Estimates, from a fitted model

Columns: ML-estimated formation enthalpy [eV/atom]; ML-estimated volume per atom [Å³]
Hf0.9Zr0.1OCl0.7 is -2.8 16.9
K3Ca4B4Br3O19 is -2.0 14.0
PtI5Br is -0.18 38
RbCeF4 is -4.0 17.1
Hf5In3 is -0.30 22
RbP3 is -0.33 29
RuSb3 is -0.23 24
Sb2Se1.62S1.38 is -0.27 26
LiSc2F7 is -4.0 12.4
GaCd is -0.01 20
YbMg is -0.14 30
samarium trihydride (SmH3) is -0.61 10.3
CrBi [Fm-3m, cubic] is 0.05 22
NaRb2LaBr6 is -2.1 37
MoMg is 0.15 18.0
NaAg9S5 is -0.23 19.9
Hf10Si6N is -1.0 17.4
Ho3CrO6 is -3.6 12.8
La7Si8 is -0.80 25
SnTi is -0.43 20
Na2YCl5 is -2.4 26
KFe(CrO4)2 is -1.8 15.2
CrOF is -2.7 10.7
CeMn13 is -0.07 13.7
K2PbCl6 is -1.5 29
Sr3Lu2Br2O5 is -3.3 18.6
Sc2SnS4Cl2 [Pnma, orthorhombic] is -1.7 24
CdPb3Br8 is -1.0 31
LiZrBrO5 is -1.8 13.6
ordered Zn0.5Cd1.5Cl2O is -1.4 20
Li3Rh is -0.11 14.2
TaSeCl3 is -1.3 26